Approximate values from a learned model for materials that may not exist (not simulated directly)

When ReO3 deposited on H-terminated diamond(001) is calculated with ML-r2SCAN, the interface energy per unit area is 0.3 J/m².

When HfSi deposited on H-terminated diamond(111) is calculated with ML-r2SCAN, the interface energy per unit area is 1.1 J/m².

When ZrGe deposited on Ge(001) is calculated with ML-r2SCAN, the interface energy per unit area is 1.2 J/m².

We ran ML-r2SCAN on Mo3Si on AlN(0001) and found that its interface energy per unit area is 2.6 J/m².

When TiCo3 on ZnTe(001) is calculated with ML-r2SCAN, the interface energy per unit area is 1.3 J/m².

We ran ML-r2SCAN on LaPb3 deposited on Ge(001) and found that its interface energy per unit area is 0.2 J/m².

We ran ML-r2SCAN on Yb3Si5 deposited on O-terminated diamond(001) and found that its interface energy per unit area is -3.6 J/m².

We ran ML-r2SCAN on Ni2Si deposited on diamond(001) and found that its interface energy per unit area is 4.0 J/m².